Estimates for ideal, clean interfaces

{"compound": "cubic NbIr3(100) on top of orthorhombic YGe3(010)", "method": "estimated r²SCAN+rVV10", "work of separation W_sep [J m-2]": 5.1}
{"compound": "Pmn21 Ag3PS4(100) on F-43m AgI(100)", "method": "estimated r²SCAN+rVV10", "work of separation W_sep [J m-2]": 0.9}